Surrogate-model predictions

With ML-predicted r²SCAN+rVV10, we obtain for NdPt₂(110)/Co₂FeGa(100) a work of interfacial separation of 3.5 J/m².
Calculations on the interface between Pd(111) and C49-type TiSi₂(010) with ML-predicted r²SCAN+rVV10 (remark: this method has passed no lab check, and failed one on pairs that react) yield a work of separation (WoS) of 4.58 J/m².
Calculations on Cmcm ScGe(111) on I-42d CaGeN2(110) with ML-predicted r²SCAN+rVV10 (remark: this method failed a lab check: work of separation) yield a work of interfacial separation of 1.49 J/m².
Calculations on KCl(100)/NaScO₂(101̄4) with ML-predicted r²SCAN+rVV10 yield a work of interfacial separation of 0.34 J/m².
With ML-predicted r²SCAN+rVV10, we obtain for P63/mmc Co(0001) on Pnma YScO3(100) (remark: this method failed a lab check: work of separation) a work of interfacial separation of 1.49 J/m².
With ML-predicted r²SCAN+rVV10, we obtain for Ra(110)/CoSb₃(110) (remark: this method failed a lab check: work of separation) a work of interfacial separation of 1.54 J/m².
With ML-predicted r²SCAN+rVV10, we obtain for RuAs₂(001)/Rb₂Te(111) a work of interfacial separation of 0.58 J/m².
With ML-predicted r²SCAN+rVV10, we obtain for cubic ZrO₂(111)/BP(111)A a work of interfacial separation of 1.6 J/m².
With ML-predicted r²SCAN+rVV10, we obtain for SrSi₆N₈(100)/HfGeO₄(001) a work of interfacial separation of 2.68 J/m².
With ML-predicted r²SCAN+rVV10, we obtain for YMg(110)/Y₆WO₁₂(101̄1) (remark: this method failed a lab check: work of separation) a work of interfacial separation of 2.11 J/m².
Calculations on CaNb₂O₄(010)/MgNb₂O₆(100) with ML-predicted r²SCAN+rVV10 yield a work of interfacial separation of 3.12 J/m².
Calculations on CaWO₄(101)/monoclinic BiVO₄(111̄) with ML-predicted r²SCAN+rVV10 yield a work of interfacial separation of 1.49 J/m².